# Machine-learning estimates for known or invented materials

[ML-r²SCAN+rVV10 with HSE06 band edges] film of AlInP₂(112) [zincblende (110)] on t-ZrO₂(100), coincidence cell 2: VBO (film relative to the substrate) = 3.4 eV
[ML-DFT (r2SCAN)] L1₂-ordered Pd₃Ag (remark: without LO-TO splitting): highest phonon wavenumber at q = 0 (without LO–TO splitting) = 212 cm^-1
[ML-hybrid DFT (HSE06)] H₂₂C₂₄S₂O₅ in P2₁/c, No. 14: estimated bandgap = 3.3 eV
[ML-DFT (r2SCAN)] magnesium cadmium zinc selenide (Mg₂CdZnSe₄) in I4̄2m, No. 121 (remark: without LO-TO splitting): highest phonon wavenumber at q = 0 (without LO–TO splitting) = 290 cm^-1
[ML-r²SCAN+rVV10] FrCu₂IBr₂ in P2₁/m, No. 11: estimated bandgap = 2.2 eV
[ML-r²SCAN+rVV10 with HSE06 band edges] film of trigonal La₂O₃(011̄1) on WSe₂(0001): VBO (film relative to the substrate) = -1.2 eV
[ML-DFT (r2SCAN)] ScRh₂Zn intermetallic in I4/mmm, No. 139, (211) surface: WF = 3.9 eV
[ML-r²SCAN with HSE06 band edges] Zn₄P₆N₁₂S in I4̄3m, No. 217, N vacancy (V_N), in the growth regime where the defect forms most readily (remark: further charges may be stable): formation energy with the Fermi level at midgap = 3.0 eV